Estimates for ideal, clean interfaces

Within surrogate r²SCAN+rVV10, a film of hexagonal pentatitanium trisilicide (0001) on trigonal InSiTe$_3$(0001) (remark: this method failed a lab check: work of separation) is found to have a work of separation per unit area of 2.3 J/m².
Within surrogate r²SCAN+rVV10, a film of wolframite indium niobate (110) on rhombohedral RbYS$_2$(11$\bar{2}$0) is found to have a work of separation per unit area of 1.12 J/m².
a film of oP$_{10}$-CrB$_4$(101) on C15 NdPt$_2$(100) was studied in surrogate r²SCAN+rVV10, where its work of separation per unit area equals 3.54 J/m².
Within surrogate r²SCAN+rVV10, P63/mmc Be(0001) on P4/nmm LaCuOSe(102) (remark: this method failed a lab check: work of separation) is found to have a work of separation per unit area of 1.16 J/m².
Within surrogate r²SCAN+rVV10, a film of cubic LaPd$_3$(111) on antifluorite potassium sulfide (111) (remark: this method failed a lab check: work of separation) is found to have a work of separation per unit area of 0.57 J/m².
a film of hexagonal rhenium(0001) on cubic silicon(110) was studied in surrogate r²SCAN+rVV10 (remark: this method failed a lab check: work of separation), where its work of separation per unit area equals 3.9 J/m².
Within surrogate r²SCAN+rVV10, a film of indium monoselenide (0001) (P6$_3$/mmc) on hexagonal lead iodide (0001) [4H polytype] is found to have a work of separation per unit area of 0.16 J/m².
a film of cubic Co$_2$MnSi(211) on orthorhombic nickel monosilicide (111) was studied in surrogate r²SCAN+rVV10, where its work of separation per unit area equals 3.65 J/m².